Calculated results with some random noise added

Calculations on Co migration by the interstitial mechanism in Al2O3 (C2/m) (θ-phase, charge 0, unpaired electrons: 1) with approximate HSE06 hybrid DFT yield a ΔEm ([0 1 0] direction) of 0.26 eV.

With approximate HSE06 hybrid DFT, we obtain for C on the O site adjacent to C on the O site in ordered Hf₀.₅Zr₀.₅O₂ (Pc) (atomically ordered alloy) (remark: the host may rearrange around C_O–C_O(+8); C_O–C_O(+8) may not be converged; the host may rearrange around C_O(+4); a level of C_O–C_O may be missing) an association energy for C(O)•••• + C(O)•••• -> (C(O)–C(O))•••••••• (> 0 is attractive) of -0.93 eV.

Calculations on Ge on Zr's site next to interstitial F in monoclinic ZrO2 (P21/c) with approximate HSE06 hybrid DFT (remark: Ge_Zr–F_i can rearrange into a lower defect) yield a (0/-1) thermodynamic transition level above the valence band edge of 2.1 eV.

With approximate HSE06 hybrid DFT, we obtain for Y on Ge's site next to interstitial H in α-quartz GeO2 (P3121) (remark: the host may rearrange around Y_Ge–H_i(+2)) a (+2/+1) thermodynamic transition level above the valence band edge of 0.75 eV.

With approximate HSE06 hybrid DFT, we obtain for Zn on Si's site next to interstitial Ni in diamond cubic Si (Fd-3m) a (0/-1) thermodynamic transition level above the valence band edge of 1.07 eV.

Calculations on diffusion of interstitial Cr in hexagonal boron nitride (q=+1, unpaired electrons: 5) with approximate HSE06 hybrid DFT yield an energy barrier for migration within the (0 0 1) plane of 0.38 eV.

Calculations on P on the Te site adjacent to Ga on the Cd site in CdTe (cadmium telluride) with approximate HSE06 hybrid DFT yield an association energy for neutral defects (> 0 is attractive) of 2.31 eV.

With approximate HSE06 hybrid DFT, we obtain for Si on the Ga site adjacent to In on the Ga site in GaN (gallium nitride) an association energy for In(Ga)× + Si(Ga)• -> (In(Ga)–Si(Ga))• (> 0 is attractive) of -0.61 eV.

With approximate HSE06 hybrid DFT, we obtain for Ca on Al's site next to S on N's site in wurtzite AlN (P63mc) an association energy for Ca(Al)× + S(N)• -> (Ca(Al)–S(N))• (> 0 is attractive) of 0.51 eV.

Calculations on Ge on the La site adjacent to F on the O site in hexagonal lanthanum oxide (P3̄m1) with approximate HSE06 hybrid DFT yield an association energy for Fermi energy at mid-gap (> 0 is attractive) of 0.16 eV.

Calculations on interstitial Zn adjacent to Na on the Zn site in ZnO (zinc oxide) with approximate HSE06 hybrid DFT (remark: Na_Zn–Zn_i(+1) has rearranged away from the named sites; a level of Na_Zn may be missing) yield an association energy for neutral defects (> 0 is attractive) of 4.81 eV.

Calculations on Ga on As's site next to a vacancy of As in zinc-blende GaAs (F-43m) with approximate HSE06 hybrid DFT (remark: Ga_As–v_As can rearrange into a lower defect) yield a (+1/0) thermodynamic transition level below the conduction band edge of 0.47 eV.

Calculations on a H interstitial defect adjacent to N on the C site in 3C-silicon carbide (F4̄3m) with approximate HSE06 hybrid DFT yield an association energy for neutral defects (> 0 is attractive) of 1.97 eV.

Calculations on P on Se's site next to Ta on W's site in 2H-WSe2 (P63/mmc) with approximate HSE06 hybrid DFT yield a (-1/-2) thermodynamic transition level above the valence band edge of 0.63 eV.

Calculations on a Sn vacancy adjacent to Na on the Sn site in α-tin monoxide with approximate HSE06 hybrid DFT yield an association energy for Fermi energy at the conduction band edge (> 0 is attractive) of -0.32 eV.

Calculations on diffusion of interstitial Ca in ZnSe (zinc selenide) (q=+2) with approximate HSE06 hybrid DFT yield an energy barrier for three-dimensional migration of 1.43 eV.